Estimates, from a fitted model

For each compound: ML-estimated band gap [eV]; ML-estimated formation enthalpy [eV/atom]
Ca2CoIrO6 (P21/c) = 0.40, -2.0
PdS1.97O0.03 = 0.78, -0.26
Bi1.8Sb1.2InSn2Se8 = 0.69, -0.41
Rb0.99Cs0.01F = 10.17, -2.9
KTi2BiS6 = 1.16, -1.2
Pb0.8Sr0.2Se = 0.69, -0.8
Cs1.98H0.02ReCl6 = 2.24, -1.6
Cu2H8SnF6 = 4.03, -1.2